formula & functional & remark & low-frequency dielectric constant \\
\hline
amorphous As$_{24}$Si$_{31}$Ga$_{6}$Te$_{39}$ & ML-r²SCAN & a learned potential made the glass & 13.9 \\
amorphous Ta47Mg28Si25 oxynitride with 46% N & ML-r²SCAN & a learned potential made the glass & 16.0 \\
amorphous Al52Ba39Hf9 oxide & ML-r²SCAN & a learned potential made the glass & 11.9 \\
amorphous Zn37Ga26Ag20Hf17 oxide & ML-r²SCAN & a learned potential made the glass & 14.8 \\